- LuGe3 (Pm-3m): ML-r2SCAN meta-GGA bare plasma frequency ωpl 8.7 eV
- Sr₂MgPt₄Pd₃ (P4̄m2): ML-r2SCAN meta-GGA bare plasma frequency ωpl 3.2 eV